Estimates from a network trained on simulations for real and hypothetical materials (not calculations):

formula; symmetry; method; daylight through a 10 nm film [%]
intermetallic ScOsGa3; Pm-3m; ML-r2SCAN meta-GGA; 22.8
CaMn2Si8; P-6; ML-r2SCAN meta-GGA; 18.6
intermetallic Ag5Au2Zn4; P-6m2; ML-r2SCAN meta-GGA; 32.6
Mg2Au8Ga; C2/m; ML-r2SCAN meta-GGA; 27.8